Estimated by a model fitted to DFT

| Compound | Functional | Remark | Work of separation [J/m^2] |
|---|---|---|---|
| tungsten disulfide (0001) (P6₃/mmc) with a tellurium trioxide (0001) (R3̄c) overlayer | ML-r2SCAN+rVV10 | - | 0.85 |
| Cmcm HfSi2(001) on I-4 InPS4(100) | ML-r2SCAN+rVV10 | this method failed a lab check: work of separation | 1.05 |